Estimates only: a machine-learned model predicted what each named method would give, and no value below is a calculation or measurement. Some random noise has been added.

The defect-pair binding energy obtained with surrogate HSE06 for the N_C substitutional defect paired with Pd at an interstitial site at nearest-neighbour distance in 4H-SiC (remark: all defects neutral) is 2.4 eV.
In the surrogate HSE06 description of a single Y vacancy next to substitutional Ru on the Y site in bixbyite Y2O3 (remark: all defects neutral), the pair binding energy is 1.40 eV.
Entry for La on a host lattice site directly beside a single As atom replacing Ge in germanium: surrogate HSE06 pair binding energy (energy of the isolated neutral defects minus that of the neutral pair) = 2.2 eV.
According to surrogate HSE06, the pairing energy (isolated neutral defects minus neutral pair, positive if bound) for the 1NN complex of the Pd-on-Si substitution with a substitutional Sb atom in Si (Fd-3m) equals about 1.6 eV.
For an interface holding a sheet density of 1.2e15 N atoms per cm² between Ag(111) and TaN(001) (rock salt structure) (remark: this method has passed no lab check, and failed one on pairs that react), surrogate r2SCAN+rVV10 gives the relaxed film-substrate work of separation as about 1.4 J/m2.
Next is an overlayer of CuPd(110) on Sr-ended SrVO3(001) (cubic perovskite structure) with an amount of C equivalent to 0.67 ML at the buried interface (remark: not checked against measurements), where surrogate r2SCAN puts the interfacial work of separation at about 1.20 J/m2.
Using surrogate HSE06, we find that the complex binding energy (sum of the two neutral formation energies minus that of the neutral pair) for substitutional Se on the Ge site with the P_Ge substitutional defect as its nearest neighbour in germanium is about 1.3 eV.
Surrogate r2SCAN best-site segregation energy (interface minus semiconductor interior) for Te on the Si sublattice in the interfacial region of AuGa2 (fluorite type)/SiGe(001) (remark: an idealized interface): -2.2 eV.
What does surrogate r2SCAN+rVV10 give for the relaxed work of separation (cost per unit area of detaching the film, with the impurity on the more favourable face) of Ag(111) in contact with fluorite-type CoSi2(111) across an interface containing F impurities at 9.4e14 cm⁻² (remark: this method has passed no lab check, and failed one on pairs that react)? about 0.55 J/m2.
Turning to the Co(0001)/fluorite-type CaF2(111) interface with O at 9.2 atoms per nm² (remark: this method failed a lab check: a work of adhesion's change between two substrates), the surrogate r2SCAN+rVV10 relaxed work of adhesion amounts to 0.41 J/m².
For a pair of adjacent defects in hafnon, HfSiO4 comprising a vacancy on the Si sublattice and Be at a site normally held by Hf, the surrogate HSE06 binding energy (cost of moving the two defects far apart, all species neutral) is 2.5 eV.
